Learned estimates of DFT results for possibly hypothetical materials:

When the (312) facet of K₃NbO₈ (I4̄2m) is calculated with ML-r²SCAN, the IP is 4.04 eV.
When SiO₂/HfO₂ (amorphous, oxide dipole layer with Ho/Sc = 50/50) is calculated with ML-r²SCAN (remark: a learned potential made the glass; this method failed a lab check; the HfO2 is largely crystalline), the Vt shift is -0.247 V.